| formula | functional | remark | shift in threshold voltage [V] |
|---|---|---|---|
| SiO<sub>2</sub>/HfO<sub>2</sub> (amorphous, oxide dipole layer with La/Ce = 50/50, La + Ce dose: 10.9×10¹⁴ atoms/cm²) | ML-r2SCAN | a learned potential made the glass; this method failed a lab check; the HfO2 is largely crystalline | -0.543 |
| amorphous SiO2/HfO2 with an oxide layer of 50% Ag and 50% U | ML-r2SCAN | a learned potential made the glass; this method failed a lab check; the HfO2 is largely crystalline | -0.497 |
| amorphous SiO<sub>2</sub>/HfO<sub>2</sub> stack with an oxide layer whose cations are 75% vanadium and 25% silver | ML-r2SCAN | a learned potential made the glass; this method failed a lab check; the HfO2 is largely crystalline | -0.425 |
| amorphous SiO2/HfO2 with an oxide layer of 75% Y and 25% Rb | ML-r2SCAN | a learned potential made the glass; this method failed a lab check; the HfO2 is largely crystalline | -0.868 |